CrCs₈As₁₄O₄ (C2), (100)-oriented surface; ML-r²SCAN+rVV10; ionization potential (IP) 3.1 eV
AlTaO4 (I41md), (110) surface; ML-r²SCAN; ionization potential (IP) 8.0 eV
LiBH4·H2O (P21/c), (010) surface; ML-r²SCAN; ionization potential (IP) 7.5 eV
lanthanum iron oxide (La₃FeO₇) (Cmcm), (043)-oriented surface; ML-r²SCAN; ionization potential (IP) 5.4 eV